Rough figures, taken from calculations and perturbed at random

Formula & Symmetry & Case & Functional & Remark & Result \\
\hline
silicon & - & single As atom replacing Si immediately neighbouring substitutional As on the Si site & approximate HSE06 & - & association energy for As_Si(+1) + As_Si(+1) + e⁻ → As_Si–As_Si(+1) -0.07 eV \\
monoclinic HfO2 & - & nearest-neighbour pair of a single Hf vacancy and the W-on-Hf substitution & approximate HSE06 & the host may rearrange around W_Hf–v_Hf(0); W_Hf–v_Hf can rearrange into a lower defect; the host may rearrange around v_Hf(0) & binding energy in the neutral charge state 3.33 eV \\
Hf0.5Zr0.5O2 in hafnia's polar orthorhombic form, with Hf and Zr in alternate (001) planes & - & single Al atom replacing Zr immediately neighbouring the Al_Hf substitutional defect & approximate HSE06 & the host may rearrange around Al_Hf–Al_Zr(0) & stabilization energy of the pair in Al_Hf(0) + Al_Zr(0) → Al_Hf–Al_Zr(0) 1.43 eV \\
bulk hexagonal BN & - & one Be atom in place of a host B atom in the first coordination shell of the N vacancy & approximate HSE06 & - & binding energy for Be_B(-1) + v_N(-1) → Be_B–v_N(-2) 0.74 eV \\
cubic Sc2O3 & Ia-3 & nearest-neighbor pair of N substituting for O and a Mg atom occupying a Sc site & approximate HSE06 & - & complex binding energy for total charge -2 -0.65 eV \\
wurtzite ZnO & - & nearest-neighbour configuration of Mg at a site normally held by Zn and the Mg_Zn substitutional defect & approximate HSE06 & - & binding energy (positive if they attract) (Mg_Zn(0) + Mg_Zn(0) → Mg_Zn–Mg_Zn(0)) -0.05 eV \\
4H-SiC & - & complex of Cl replacing a C atom and a F atom at an interstitial site & approximate HSE06 & - & binding energy of the pair in charge state +2 2.71 eV \\
2H-AlN & - & complex of Li in place of one Al atom and a H atom at an interstitial site & approximate HSE06 & - & binding energy (positive if they attract) (Li_Al(-2) + H_i(+1) → Li_Al–H_i(-1)) 2.6 eV \\
alpha-Al2O3 & R-3c & substitutional chlorine on the oxygen sublattice next to yttrium at an aluminum site & approximate HSE06 & - & binding energy of the +1 complex 0.13 eV \\
monoclinic ZrO2 & P21/c & Mg at a site normally held by Zr adjacent to Si occupying one Zr site & approximate HSE06 & the host may rearrange around Mg_Zr–Si_Zr(0) & neutral binding energy 0.65 eV \\
α-quartz GeO2 & P3121 & Hf on the Ge sublattice and F on the O sublattice on neighbouring sites & approximate HSE06 & - & binding energy (positive if they attract) (Fermi level at the host's own trapped hole's level) 0 eV \\
wurtzite GaN & - & complex of an In_Ga substitution and substitutional phosphorus on the nitrogen sublattice & approximate HSE06 & - & fixed-charge binding energy for In_Ga(0) + P_N(+1) + h⁺ → In_Ga–P_N(+2) 0.21 eV \\
monoclinic Ga2O3 & - & S-on-O substitution and the S-on-O substitution side by side & approximate HSE06 & S_O–S_O(+4) may not be converged; the host may rearrange around S_O–S_O(+4) & energy gain upon S_O(+2) + S_O(+2) → S_O–S_O(+4) -0.75 eV \\
alpha-quartz SiO2 & - & Mg in place of one Si atom beside substitutional C on the O sublattice & approximate HSE06 & C_O–Mg_Si(+2) has rearranged away from the named sites; C_O–Mg_Si(+2) may not be converged; the host may rearrange around Mg_Si(0) & defect-pair binding energy for C_O(+2) + Mg_Si(0) → C_O–Mg_Si(+2) 8.84 eV \\
hafnon, HfSiO4 & - & P on Si's site next to a vacancy of Hf & approximate HSE06 & P_Si–v_Hf can rearrange into a lower defect; v_Hf(-4) may not be converged & fixed-charge binding energy (q = -3) 1.67 eV \\
crystalline InGaZnO4, with Ga and Zn ordered in rows & - & V_Zn vacancy beside the Zn vacancy & approximate HSE06 & v_Zn–v_Zn can rearrange into a lower defect & fixed-charge binding energy for v_Zn(-2) + v_Zn(-1) → v_Zn–v_Zn(-3) -0.13 eV \\